Surrogate-model predictions

estimated HSE06 run on crystalline InGaZnO4, with Ga and Zn ordered in rows, one Hf atom in place of a host Zn atom adjacent to one Sn atom in place of a host In atom finished: binding energy in the neutral charge state = -0.5 eV
estimated HSE06 run on zinc-blende GaP, C on P's site next to a vacancy of Ga finished: defect-pair binding energy for C_P(-1) + v_Ga(-1) → C_P–v_Ga(-2) = -0.16 eV
surrogate HSE06 run on AlN, interstitial Ti, q = 0, wurtzite finished: rate-limiting migration barrier = 2.08 eV
surrogate HSE06 run on 4H-SiC, complex of a Pt_C substitution and selenium replacing a carbon atom finished: pair binding energy for a Fermi level at the valence band's top = -1.53 eV
ML-predicted HSE06 run on zinc-blende GaAs, As on Ga's site next to Fe on Ga's site (remark: shallow levels aren't counted) finished: +2/+1 level relative to the VBM = 0.02 eV
ML-estimated HSE06 run on monoclinic HfO2 in P21/c, nearest-neighbour pair of P at a site normally held by O and an interstitial N atom (remark: shallow levels aren't counted) finished: transition level above valence band (-2/-4) = 4.06 eV
surrogate HSE06 run on wurtzite BeO, K at a site normally held by Be with Se substituting for O as its nearest neighbour finished: binding energy of the +3 complex = 2.21 eV
estimated HSE06 run on wurtzite GaN, nearest-neighbour pair of the Ti-on-Ga substitution and Be at a site normally held by Ga finished: fixed-charge binding energy for Be_Ga(-1) + Ti_Ga(+1) → Be_Ga–Ti_Ga(0) = 0.58 eV
ML-estimated HSE06 run on θ-Al2O3 in C2/m, As_O-Lu_Al pair (remark: shallow levels aren't counted) finished: (+1/0) level measured from the valence band maximum = 2.57 eV
ML-estimated HSE06 run on HfZrO4 in Pc, As on Hf's site next to La on Zr's site, an ordered alloy (remark: shallow levels aren't counted) finished: (-2/-4) level measured from the valence band maximum = 4.91 eV
ML-predicted HSE06 run on bixbyite In2O3, Zr occupying one In site next to substitutional Cl on the O site finished: binding energy in the neutral charge state = -0.59 eV
estimated HSE06 run on zinc-blende InP in F-43m, Ag on In's site next to interstitial H (remark: shallow levels aren't counted) finished: thermodynamic 0/-1 level above the valence band = 0.2 eV
ML-HSE06 run on β-Si3N4, complex of Ga replacing a Si atom and P at a N site finished: binding energy, neutral complex from neutral partners = 1.38 eV
surrogate hybrid DFT (HSE06) run on rhombohedral perovskite LaAlO3, complex of a vanadium interstitial and a Li-for-La substitution finished: pairing energy (> 0 is attractive) for neutral defects = 8.52 eV
ML-predicted r2SCAN run on CaF2 in Fm-3m, Re migration by the interstitial mechanism, fluorite-type, charge +1 finished: migration enthalpy = 1.76 eV
ML-HSE06 run on bulk 2H-MoS2, Sc atom occupying a Mo site next to a Ta_Mo substitution (remark: shallow levels aren't counted) finished: (-1/-2) level measured from the valence band maximum = 0.4 eV
ML-estimated HSE06 run on zinc-blende ZnS, Cd at a site normally held by Zn and Li at an interstitial site side by side finished: binding energy for Cd_Zn(0) + Li_i(-1) → Cd_Zn–Li_i(-1) = 0.39 eV
surrogate HSE06 run on zinc-blende SiGe, C on Si's site next to Ga on Si's site, an ordered alloy finished: neutral binding energy = 0.09 eV
ML-predicted HSE06 run on C in Fd-3m, Se on C's site next to Sn on C's site (remark: shallow levels aren't counted) finished: ε(0/-1) − E_V = 5.27 eV
ML-estimated HSE06 run on quartz-type GeO2, Sc_Ge substitution next to Sr in place of one Ge atom finished: binding energy (positive if they attract) (Sc_Ge(0) + Sr_Ge(0) → Sc_Ge–Sr_Ge(0)) = 1.79 eV
surrogate HSE06 run on α-quartz SiO2 in P3221, complex of a single I atom replacing O and N occupying one O site at nearest-neighbour separation finished: neutral complex dissociation energy = 3.84 eV
ML-estimated HSE06 hybrid DFT run on anatase (titanium dioxide), Sn-on-Ti substitution neighboring a vanadium interstitial defect finished: Eb (neutral pair from neutral constituents, energy released on pairing) = 0.06 eV
ML-HSE06 run on β-Ga2O3 in C2/m, complex of Cd substituting for Ga and substitutional Y on the Ga sublattice finished: pair binding energy at total charge +1 = 0.08 eV
estimated HSE06 run on zincite (ZnO), interstitial Mn atom and substitutional F on the O site on neighbouring sites finished: binding energy for E_F pinned at mid-gap = -0.84 eV
ML-predicted HSE06 run on In0.5Ga0.5As, with In and Ga in alternate (001) planes (the real alloy is mostly random), La occupying one In site directly beside one Lu atom in place of a host Ga atom finished: binding energy with pair and constituents neutral = -0.08 eV
ML-predicted HSE06 run on tetragonal rutile SnO2, nearest-neighbour configuration of the P_Sn substitutional defect and interstitial Cu finished: binding energy (positive if they attract) (P_Sn(+1) + Cu_i(+3) → P_Sn–Cu_i(+4)) = -0.26 eV
ML-estimated HSE run on silicon, complex formed by vanadium on a lattice site and the F interstitial (remark: shallow levels aren't counted) finished: (0/1-) CTL above the VBM = 1.09 eV
surrogate HSE06 run on rock-salt MgO, nearest-neighbour configuration of substitutional Ge on the Mg site and N on the O sublattice finished: binding energy (positive if they attract) (Ge_Mg(0) + N_O(-1) → Ge_Mg–N_O(-1)) = 0.82 eV
estimated HSE06 run on zinc-blende ZnSe in F-43m, nearest-neighbor pair of interstitial fluorine and silicon in place of one selenium atom finished: binding energy (attraction positive) for Si_Se(-2) + F_i(-1) → Si_Se–F_i(-3) = -0.7 eV
ML-predicted r2SCAN run on CdTe in F-43m, -1 state of interstitially diffusing F, zinc-blende finished: migration barrier = 0.92 eV
ML-estimated HSE06 run on cubic CeO2, nearest-neighbour configuration of K at a site normally held by Ce and the Cl interstitial (remark: shallow levels aren't counted) finished: ε(+2/+1) referenced to the valence band edge = 0.61 eV
ML-estimated HSE06 run on tetragonal SrTiO3, F on O's site next to Y on Ti's site finished: fixed-charge binding energy (q = 0) = -0.03 eV